Q: What does ML-r²SCAN give for a BiSc/amorphous alumina gate stack, with 2 O/nm² at the interface (remark: a learned potential made the glass)?
A: The unrelaxed work of separation is 2.31 J/m².

Q: What does ML-r²SCAN give for Th14Al6C3N17 [R-3m] (remark: without LO-TO splitting)?
A: The top optical phonon is 728 cm⁻¹.

Task: estimate the ML-r2SCAN+rVV10 with HSE06 band edges result for P63/m Si3N4(11-20) on P63/mmc BaNiO3(10-10).
Answer: valence offset (film less substrate) 1.25 eV

Task: estimate the ML-r2SCAN and r2SCAN+rVV10 result for ZrGe4MoF16 [C2/m].
Answer: static permittivity 11.5

Task: estimate the ML-HSE06 with spin–orbit coupling result for SiSn (6.25% Sn)/InGaP (75% In), strained to InP (001) (remark: this method failed a lab check).
Answer: hole barrier from the first layer into the second 0.44 eV

Task: estimate the ML-r2SCAN with HSE06 band edges result for TiRu on 3C-SiC(001) (remark: this method failed a lab check).
Answer: electron barrier 0.44 eV

Q: What does ML-HSE give for KReRu2N4O18 [P-3m1]?
A: The energy of formation is -0.72 eV per atom.

Q: What does ML-r2SCAN+rVV10 give for amorphous Si87Ni9Zr4 oxynitride with 17% N (remark: a learned potential made the glass)?
A: The formation energy is -2.54 eV/atom.

Task: estimate the ML-r2SCAN+rVV10 result for LaNdMgHgTe5 [P-1].
Answer: shear modulus 19.7 GPa

Q: What does ML-r²SCAN give for La3SbN [Cmmm]?
A: The energy of formation is -1.24 eV per atom.

Task: estimate the ML-HSE06 with spin–orbit coupling result for ZnCdSe (37.5% Zn)/Al0.4375Ga0.5625As0.125Sb0.875, strained to InP (001) (remark: this method failed a lab check).
Answer: hole barrier from the first layer into the second -1.45 eV

Q: What does ML-r2SCAN+rVV10 give for CrIrSi2 [Pm-3m]?
A: The predicted band gap is 0.00 eV.

Q: What does ML-r²SCAN give for the Sm-V-W compound SmVW4 [P4/mmm] (remark: 4f levels left out)?
A: The predicted band gap is 0.00 eV.

Task: estimate the ML-r2SCAN+U result for MgCoGe2O6 [P-1].
Answer: bulk modulus 132 GPa

Q: What does ML-r²SCAN give for the Nb-Cr-Co compound Nb3CrCo12 [P4/mmm]?
A: The predicted band gap is 0.00 eV.

Task: estimate the ML-r²SCAN result for the (141) surface of Ca3Si2As4 [P21/c] (from the bulk band edges).
Answer: ionization potential 4.33 eV

Q: What does ML-r2SCAN+U and PBEsol+U give for HoFeNi12O5F20 [P21]?
A: The electronic permittivity is 3.42.

Task: estimate the ML-r2SCAN+rVV10 result for the (010) facet of ScAsSe3 [Cmc21].
Answer: surface energy 0.17 J/m²

Q: What does ML-r2SCAN+rVV10 with HSE06 band edges give for AgMg(110) on ZnO(10−10) (wurtzite structure)?
A: The electron barrier is -0.09 eV.

Task: estimate the ML-HSE result for La2Np4AuBr16F [P-42m].
Answer: predicted band gap 2.91 eV

Q: What does ML-r²SCAN give for Pr2CoRe4Si3N2 [P4/mmm]?
A: The energy of formation is -0.71 eV per atom.

Q: What does ML-r2SCAN+rVV10 with HSE06 band edges give for the interface between Cu3Au(111) and magnesium oxide (110)?
A: The electron barrier is 3.26 eV.

Task: estimate the ML-r2SCAN+rVV10 result for the (001) facet of Ba4Sb2S [I4/mmm].
Answer: surface energy 0.43 J/m²

Q: What does ML-r²SCAN give for the V-Mo-Pd compound VMo7Pd2 [Cmm2]?
A: The shear modulus is 94 GPa.

Task: estimate the ML-r2SCAN+rVV10 result for monolayer SnS2 on Cu(111).
Answer: unrelaxed work of separation 1.96 J/m²

Q: What does ML-r²SCAN give for KAlSn [Pmmn]?
A: The resistivity at 300 K is 86 μΩ cm.

Q: What does ML-r²SCAN give for the Mn-Rh-Pt compound MnRh16Pt7 [Pmma]?
A: The bulk modulus is 272 GPa.

Task: estimate the ML-GGA-PBEsol result for Ga3TiC5 (gallium titanium carbide) [P63/mcm].
Answer: resistivity at 300 K 30.7 μΩ cm

Q: What does ML-HSE06 with spin–orbit coupling give for InAsP (50% P)/Hg0.3125Cd0.25Mg0.4375S0.75Se0.25, strained to In0.375Ga0.625As (001) (remark: this method failed a lab check)?
A: The electron barrier from the first layer into the second is 0.01 eV.

Task: estimate the ML-r²SCAN result for the Ba-Pt compound Ba3Pt5 [Cm].
Answer: plasma frequency 2.20 eV

Task: estimate the ML-r2SCAN+rVV10 result for amorphous Sb48C39N7H6 (2.078 g/cm3) (remark: a learned potential made the glass).
Answer: Young's modulus 57 GPa

Task: estimate the ML-RPBE result for the (111) facet of Hf3Th16VGe12 (hafnium thorium vanadium germanide) [I4/mcm].
Answer: adsorption energy of H by RPBE -0.89 eV